Surrogate-model predictions

| Compound | Method | Remark | Work of separation [J/m^2] |
|---|---|---|---|
| orthorhombic BaPd(010)/hexagonal Ru(0001) interface | estimated r²SCAN+rVV10 | - | 1.95 |
| P63/mmc Lu(10-11) on Pm-3m TbZn(110) | estimated r²SCAN+rVV10 | - | 2.4 |
| hexagonal WC(10-10)/cubic ZrRu(100) interface | estimated r²SCAN+rVV10 | - | 5.15 |
| hexagonal Zr(0001)/cubic SrF2(110) interface | estimated r²SCAN+rVV10 | this method failed a lab check: work of separation | 0.85 |
| cubic GaSb(111)A/hexagonal MoSe2(0001) interface | estimated r²SCAN+rVV10 | - | 0.27 |
| CsCl-type VTc(111)/tetragonal TiGa3(112) interface | estimated r²SCAN+rVV10 | - | 4.1 |
| Fm-3m TbTe(100) on Fm-3m LaS(100) | estimated r²SCAN+rVV10 | - | 1.23 |
| NaCl-type TbTe(100)/trigonal Mg3Nb6O11(01-12) interface | estimated r²SCAN+rVV10 | this method failed a lab check: work of separation | 1.3 |
| Fm-3m CaS(100) on Cmcm InBr(010) | estimated r²SCAN+rVV10 | - | 0.36 |
| trigonal SrSb2O6(10-11)/sillenite-type Bi12SiO20(110) interface | estimated r²SCAN+rVV10 | - | 0.51 |
| body-centered cubic Nb(111)/orthorhombic ZrGeTe4(010) interface | estimated r²SCAN+rVV10 | this method failed a lab check: work of separation | 2.5 |
| P-3m1 CaMg2As2(0001) on P-3m1 MgCl2(0001) | estimated r²SCAN+rVV10 | - | 0.24 |
| body-centered cubic Mo(100)/trigonal La2O3(01-11) interface | estimated r²SCAN+rVV10 | this method failed a lab check: work of separation | 1.71 |
| tetragonal V3B2(201)/tetragonal InGaP2(112) [zincblende (110)] interface | estimated r²SCAN+rVV10 | this method failed a lab check: work of separation | 2.61 |
| R-3m Sb(0001) on P63/m Nb3Te4(10-10) | estimated r²SCAN+rVV10 | - | 0.72 |
| hexagonal LaSeF(10-12)/trigonal CaCd2P2(0001) interface | estimated r²SCAN+rVV10 | - | 0.92 |
| Cu3Au-type NbIr3(110)/hexagonal VB2(10-11) interface | estimated r²SCAN+rVV10 | - | 4.49 |
| hexagonal Tb(0001)/cubic Sc3InN(111) interface | estimated r²SCAN+rVV10 | - | 2.58 |
| hexagonal MoP(10-11)/cubic CoGa(110) interface | estimated r²SCAN+rVV10 | - | 3.27 |
| monoclinic BaBiO3(010)/cubic BaZrO3(110) interface | estimated r²SCAN+rVV10 | - | 2.36 |
| face-centered cubic Pd(111)/cubic RuGe(100) interface | estimated r²SCAN+rVV10 | this method failed a lab check: work of separation | 3.45 |
| L21 Co2MnGe(100)/body-centered cubic Nb(111) interface | estimated r²SCAN+rVV10 | - | 4.84 |
| tetragonal AgTcO4(001)/orthorhombic K2PtS2(001) interface | estimated r²SCAN+rVV10 | - | 0.53 |
| Im-3m Na(100) on Pnma TcP3(100) | estimated r²SCAN+rVV10 | this method failed a lab check: work of separation | 1.12 |